Machine-learning estimates, not calculations

{"compound": "KBr(100) covered by SrCO3(101)", "method": "ML-estimated r²SCAN+rVV10", "work of separation (WoS) [J m⁻²]": 0.28}
{"compound": "P63/mmc V2AlC(0001) on Ia-3 Lu2O3(100)", "method": "ML-estimated r²SCAN+rVV10", "remark": "this method failed a lab check: work of separation", "work of separation (WoS) [J m⁻²]": 1.87}
{"compound": "Ho(10-11) covered by Ti3AlC2(0001)", "method": "ML-estimated r²SCAN+rVV10", "work of separation (WoS) [J m⁻²]": 3.03}
{"compound": "P63/mmc MnAs(10-10) on I-4 Zr3Te(100)", "method": "ML-estimated r²SCAN+rVV10", "work of separation (WoS) [J m⁻²]": 2.56}
{"compound": "Os(0001) on TaB(101) (CrB structure)", "method": "ML-estimated r²SCAN+rVV10", "remark": "this method has passed no lab check, and failed one on pairs that react", "interfacial cleavage energy [J m⁻²]": 5.21}
{"compound": "Bi(0001) covered by SrPd5(11-21)", "method": "ML-estimated r²SCAN+rVV10", "work of separation (WoS) [J m⁻²]": 1.67}
{"compound": "KLaO2(10-14) covered by Sr(0001)", "method": "ML-estimated r²SCAN+rVV10", "remark": "this method failed a lab check: work of separation", "work of separation (WoS) [J m⁻²]": 0.42}
{"compound": "Fm-3m ScS(100) on Fd-3m Si(100)", "method": "ML-estimated r²SCAN+rVV10", "remark": "this method failed a lab check: work of separation", "work of separation (WoS) [J m⁻²]": 1.97}
{"compound": "Cr3C2(001) covered by CuAl(001)", "method": "ML-estimated r²SCAN+rVV10", "work of separation (WoS) [J m⁻²]": 3.95}
{"compound": "Fd-3m Ge(100) on I4/mmm Ba3In2O6(001)", "method": "ML-estimated r²SCAN+rVV10", "work of separation (WoS) [J m⁻²]": 1.63}
{"compound": "NiSi3P4(102) covered by ScB12(110)", "method": "ML-estimated r²SCAN+rVV10", "remark": "this method failed a lab check: work of separation", "work of separation (WoS) [J m⁻²]": 3.06}
{"compound": "P63/mmc BN(0001) on I41/a SrAu2O4(110)", "method": "ML-estimated r²SCAN+rVV10", "work of separation (WoS) [J m⁻²]": 0.35}
{"compound": "LiTl(110) covered by Ag(100)", "method": "ML-estimated r²SCAN+rVV10", "work of separation (WoS) [J m⁻²]": 1.68}
{"compound": "Al(001) bonded to Ti2N(110) (anti-rutile type)", "method": "ML-estimated r²SCAN+rVV10", "remark": "this method has passed no lab check, and failed one on pairs that react", "interfacial cleavage energy [J m⁻²]": 3.15}
{"compound": "perovskite CaSnO3(010) covered by SmRh(100)", "method": "ML-estimated r²SCAN+rVV10", "remark": "this method failed a lab check: work of separation", "work of separation (WoS) [J m⁻²]": 3.3}
{"compound": "hexagonal ZnS(10-10) [4H polytype] covered by Dy2O2Te(101)", "method": "ML-estimated r²SCAN+rVV10", "work of separation (WoS) [J m⁻²]": 0.95}